These calculated values have been blurred a little, so none is exact.

Approximate r²SCAN+rVV10 with HSE06 band edges electron barrier from WTe₂ into PtSeS for monolayer PtSeS stacked on monolayer WTe₂ (remark: unreliable, as it has next to no gap): about -0.8 eV.
Based on approximate r²SCAN+rVV10 with HSE06 band edges, the electron barrier from SnS into GeI₂ for monolayer GeI₂ stacked on monolayer SnS is estimated at about -0.57 eV.
If approximate r²SCAN+rVV10 with HSE06 band edges is used for ZrNI on Bi2Te2Se, the resulting electron barrier from Bi₂Te₂Se into ZrNI is about 0.58 eV.
Within approximate r²SCAN+rVV10 with HSE06 band edges, the electron barrier from In₂Se₃-tet into PbO for monolayer PbO stacked on monolayer In2Se3-tet comes to 2.3 eV.
The electron barrier from WSe₂ into Mo₀.₇₅W₀.₂₅Se₂ for monolayer Mo₀.₇₅W₀.₂₅Se₂ stacked on monolayer WSe₂, according to approximate r²SCAN+rVV10 with HSE06 band edges, is about -0.5 eV.
The approximate r²SCAN+rVV10 with HSE06 band edges prediction for the electron barrier from BiOI into MoS₂ of MoS2 on BiOI is about 0.36 eV.
With exchange and correlation described by approximate r²SCAN+rVV10 with HSE06 band edges, the electron barrier from WSeS into ZrSe₂ for ZrSe2 on WSeS is -0.9 eV.
Turning to monolayer PdS₂ stacked on monolayer WSe₂, the approximate r²SCAN+rVV10 with HSE06 band edges electron barrier from WSe₂ into PdS₂ amounts to -0.46 eV.
Approximate r²SCAN+rVV10 with HSE06 band edges predicts the electron barrier from MoSeTe into InSe for monolayer InSe stacked on monolayer MoSeTe to be about -0.71 eV.
For the electron barrier from MoSTe into ZrSeS for ZrSeS on MoSTe (remark: unreliable, as it has next to no gap), the approximate r²SCAN+rVV10 with HSE06 band edges value is about -1.1 eV.
